Estimated by a model fitted to DFT

We ran ML-predicted r²SCAN+rVV10 on orthorhombic Ag3Sn(100) deposited on cubic iridium(111) and found that its work of separation (WoS) is 3.1 J m⁻².
We ran ML-predicted r²SCAN+rVV10 on orthorhombic dimolybdenum carbide (101) deposited on trigonal platinum disulfide (0001) (remark: this method failed a lab check: work of separation) and found that its work of separation (WoS) is 2.1 J m⁻².
We ran ML-predicted r²SCAN+rVV10 on cubic germanium(111) deposited on hexagonal indium nitride (10-10) and found that its work of separation (WoS) is 2.1 J m⁻².
When titanium(0001)/Pb-terminated lead titanate (100) is calculated with ML-predicted r²SCAN+rVV10 (remark: this method failed a lab check: a work of adhesion's change between two substrates), the interfacial cleavage energy is 2 J m⁻².
We ran ML-predicted r²SCAN+rVV10 on Cmc21 Si2N2O(100) on Pbca ZnAs(001) and found that its work of separation (WoS) is 1.7 J m⁻².
When P42/mnm RuO2(100) on Pnma NiGe(101) is calculated with ML-predicted r²SCAN+rVV10, the work of separation (WoS) is 2.2 J m⁻².
We ran ML-predicted r²SCAN+rVV10 on cubic YPt3(110) deposited on hexagonal cobalt(10-11) and found that its work of separation (WoS) is 3.8 J m⁻².
We ran ML-predicted r²SCAN+rVV10 on orthorhombic germanium selenide (100) deposited on cubic silver oxide (100) and found that its work of separation (WoS) is 1.4 J m⁻².
When orthorhombic Zr3AlN(010) deposited on orthorhombic Ca3SiO(001) is calculated with ML-predicted r²SCAN+rVV10 (remark: this method failed a lab check: work of separation), the work of separation (WoS) is 1.5 J m⁻².
When palladium(001)/lithium chloride (001) is calculated with ML-predicted r²SCAN+rVV10 (remark: this method failed a lab check: a work of adhesion's change between two substrates), the interfacial cleavage energy is 0.6 J m⁻².
We ran ML-predicted r²SCAN+rVV10 on cubic praseodymium dihydride (111) deposited on rutile-type ruthenium dioxide (110) and found that its work of separation (WoS) is 3.6 J m⁻².
We ran ML-predicted r²SCAN+rVV10 on orthorhombic Ta5B6(010) deposited on hexagonal niobium diboride (10-11) and found that its work of separation (WoS) is 4.2 J m⁻².
When C2/m Ni3Sn4(100) on P-6m2 NbN(10-11) is calculated with ML-predicted r²SCAN+rVV10, the work of separation (WoS) is 3.5 J m⁻².
When Pbcm TlF(100) on R-3c NdAlO3(10-14) is calculated with ML-predicted r²SCAN+rVV10, the work of separation (WoS) is 0.4 J m⁻².
We ran ML-predicted r²SCAN+rVV10 on platinum(001)/K-terminated potassium magnesium fluoride (001) (remark: this method failed a lab check: a work of adhesion's change between two substrates) and found that its interfacial cleavage energy is 0.4 J m⁻².
When L-Mg2NF(001) deposited on rhombohedral KDyS2(10-14) is calculated with ML-predicted r²SCAN+rVV10, the work of separation (WoS) is 1 J m⁻².
When cubic antiperovskite Na3OCl(100) deposited on ε-GaSe(0001) is calculated with ML-predicted r²SCAN+rVV10, the work of separation (WoS) is 0.3 J m⁻².
When cubic pyrochlore calcium pyrotantalate (110) deposited on cubic cesium auride (110) is calculated with ML-predicted r²SCAN+rVV10, the work of separation (WoS) is 0.5 J m⁻².
When B1 potassium fluoride (100) deposited on orthorhombic strontium hafnate (010) is calculated with ML-predicted r²SCAN+rVV10, the work of separation (WoS) is 0.8 J m⁻².
When Cmcm ScSi(010) on Fd-3m Si(100) is calculated with ML-predicted r²SCAN+rVV10 (remark: this method failed a lab check: work of separation), the work of separation (WoS) is 2.9 J m⁻².
When antiperovskite Ti3AlC(100) deposited on hexagonal indium nitride (11-20) is calculated with ML-predicted r²SCAN+rVV10 (remark: this method failed a lab check: work of separation), the work of separation (WoS) is 3.2 J m⁻².
When tetragonal copper gallium diselenide (101) deposited on tetragonal manganese dioxide (110) is calculated with ML-predicted r²SCAN+rVV10, the work of separation (WoS) is 1.2 J m⁻².
We ran ML-predicted r²SCAN+rVV10 on cubic lithium sulfide (111) deposited on tetragonal copper indium diselenide (101) and found that its work of separation (WoS) is 0.4 J m⁻².
When cubic YIr2(110) deposited on cubic lanthanum hafnate (110) is calculated with ML-predicted r²SCAN+rVV10 (remark: this method failed a lab check: work of separation), the work of separation (WoS) is 1.2 J m⁻².
We ran ML-predicted r²SCAN+rVV10 on P63/mmc K3Bi(10-10) on F-43m SiC(110) and found that its work of separation (WoS) is 0.7 J m⁻².
We ran ML-predicted r²SCAN+rVV10 on orthorhombic copper monotelluride (001) deposited on orthorhombic SrSi6N8(010) (remark: this method failed a lab check: work of separation) and found that its work of separation (WoS) is 0.3 J m⁻².
When orthorhombic platinum digermanide (101) deposited on cubic LuMg(110) is calculated with ML-predicted r²SCAN+rVV10, the work of separation (WoS) is 3.1 J m⁻².
When t-ZrO2(101) deposited on rhombohedral barium hexafluoronickelate(IV) (11-20) is calculated with ML-predicted r²SCAN+rVV10, the work of separation (WoS) is 0.8 J m⁻².
We ran ML-predicted r²SCAN+rVV10 on silica(110) (I-42d) deposited on monoclinic scandium niobate (010) and found that its work of separation (WoS) is 2.6 J m⁻².
We ran ML-predicted r²SCAN+rVV10 on hexagonal holmium(0001) deposited on rhombohedral Ti8C5(0001) and found that its work of separation (WoS) is 3.6 J m⁻².
We ran ML-predicted r²SCAN+rVV10 on Mg(0001) on Sc-ended ScB2(11−21) (aluminium diboride structure) (remark: this method has passed no lab check, and failed one on pairs that react) and found that its interfacial cleavage energy is 1.4 J m⁻².
We ran ML-predicted r²SCAN+rVV10 on bct indium(001) deposited on tetragonal titanium aluminide (110) and found that its work of separation (WoS) is 2 J m⁻².